# ML estimates

Zn2AsN3 (Imm2), neutral missing N atom, N-rich chemical potentials
functional: ML-DFT-r2SCAN
formation energy: 1.20 eV

GaNa2Rb3F9 (P-3m1), neutral missing F atom, F-rich chemical potentials
functional: ML-DFT-r2SCAN
formation energy: 0.82 eV

Mo3Au2Ta2Sc2 (F-43m), neutral missing Au atom, Au-rich chemical potentials
functional: ML-DFT-r2SCAN
formation energy: 2.29 eV

CoSc2 (I4/mcm), neutral missing Sc atom, Sc-rich chemical potentials
functional: ML-DFT-r2SCAN
formation energy: 1.85 eV

BAl7N8 (Cm), neutral missing N atom, N-rich chemical potentials
functional: ML-DFT-r2SCAN
formation energy: 5.31 eV

GaScAg2S4 (I-4), neutral missing S atom, S-rich chemical potentials
functional: ML-DFT-r2SCAN
formation energy: 2.82 eV

Sn3Y2Se6 (R-3m), neutral missing Se atom, Se-rich chemical potentials
functional: ML-r²SCAN+rVV10
formation energy: 2.96 eV

HfCa6O8 (Fm-3m), neutral missing Ca atom, Ca-rich chemical potentials
functional: ML-DFT-r2SCAN
formation energy: 9.47 eV